Estimated by a model fitted to DFT

When an As substitutional paired with a Cl substitutional in germanium-I is calculated with ML-predicted HSE06 hybrid DFT (remark: shallow levels aren't counted), the charge-state transition level (+/0) referenced to the VBM is 0.46 eV. When a vacancy on the Sc sublattice paired with an interstitial Na atom in cubic scandium sesquioxide (Ia-3, No. 206) is calculated with ML-estimated HSE06 hybrid DFT, the binding energy of the complex (> 0 is attractive) for (V$_{\mathrm{Sc}}$–Na$_{\mathrm{i}}$)$^{•}$ formed from V$_{\mathrm{Sc}}^{×}$ + Na$_{\mathrm{i}}^{•}$ is 1.38 eV. When Ag on In's site next to Be on In's site in bixbyite In2O3 (Ia-3) is calculated with surrogate HSE06 hybrid DFT, the binding energy of the complex (> 0 is attractive) for E$_{F}$ at midgap is 0.82 eV. We ran ML-predicted r2SCAN meta-GGA on C migration by the interstitial mechanism in GeO2 (P42/mnm) (rutile, charge -2) and found that its migration barrier is 1.66 eV. When W interstitial migration in rhombohedral yttrium oxide fluoride (net charge +4) is calculated with ML-r2SCAN meta-GGA, the migration barrier is 2.01 eV. We ran ML-HSE06 hybrid DFT on Cl on the O site paired with an interstitial vanadium atom in corundum (aluminum(III) oxide) (remark: shallow levels aren't counted) and found that its charge-state transition level (−/2−) under the CBM is 0.16 eV. When Ga migration by the interstitial mechanism in MoS2 (P63/mmc) (bulk 2H, charge -1) is calculated with ML-r2SCAN meta-GGA, the migration barrier is 1.26 eV. When Ge on Al's site next to interstitial O in wurtzite AlN (P63mc) is calculated with surrogate HSE06 hybrid DFT (remark: shallow levels aren't counted), the charge-state transition level (+/−) referenced to the VBM is 2.54 eV.